Approximate values from a learned model

According to ML-r2SCAN meta-GGA, Ba3Sr3ZnIn2 (space group P-62m, no. 189) has an absorptive part of the interband relative permittivity at 0.5 eV of 42.7.

According to ML-r2SCAN meta-GGA, LaRh2In5 (space group Immm, no. 71) has an absorptive part of the interband relative permittivity at 0.5 eV of 53.

According to ML-r2SCAN meta-GGA, IrPdSn2 (space group Pmc21) has an absorptive part of the interband relative permittivity at 0.5 eV of 32.7.

According to ML-r2SCAN meta-GGA, Mg3Ba2Sn9 (space group Immm, no. 71) has an absorptive part of the interband relative permittivity at 0.5 eV of 82.